Properties predicted by machine learning.

Mn5Be (P1); ML-r2SCAN; transverse contraction ratio 0.175
Ni<sub>8</sub>Mn<sub>7</sub>TaAs<sub>8</sub> (Pm, #6); ML-r2SCAN; transverse contraction ratio 0.300
Y2MnPt4Ga3 (P-4m2); ML-r2SCAN; transverse contraction ratio 0.392
Sn<sub>3</sub>SrCs<sub>4</sub>S<sub>9</sub> (R3, #146); ML-r²SCAN+rVV10; transverse contraction ratio 0.281
AcZnNi7GeRh3 (I4/mmm); ML-r2SCAN; transverse contraction ratio 0.326
Rh4B6O15 (R3); ML-r2SCAN; transverse contraction ratio 0.279
Mo<sub>11</sub>Fe<sub>8</sub>V<sub>2</sub>Nb<sub>5</sub>Ta<sub>2</sub> (P2<sub>1</sub>/m, #11); ML-r2SCAN; transverse contraction ratio 0.315
BaPdSb2 (Cmcm); ML-r²SCAN+rVV10; transverse contraction ratio 0.314
Fe3AsO6 (R-3); ML-r²SCAN+U; transverse contraction ratio 0.323
Pt<sub>2</sub>Ca<sub>5</sub> (C2/c, #15); ML-r2SCAN; transverse contraction ratio 0.304
TiCaO<sub>2</sub>F<sub>2</sub> (Pmm2, #25); ML-r²SCAN+U+rVV10; transverse contraction ratio 0.293
YSr<sub>2</sub>Br<sub>7</sub>P<sub>3</sub> (I-4m2, #119); ML-r2SCAN; transverse contraction ratio 0.318
Ge12 Mo4 Nd1 Ni3 (No. 156); ML-r2SCAN; transverse contraction ratio 0.252
CaSbVP<sub>4</sub>O<sub>14</sub> (P1, #1); ML-r²SCAN+U; transverse contraction ratio 0.258
FeMoB<sub>3</sub> (Cmcm, #63); ML-r2SCAN; transverse contraction ratio 0.218
Al<sub>3</sub>GaCa<sub>2</sub> (Fmmm, #69); ML-r2SCAN; transverse contraction ratio 0.188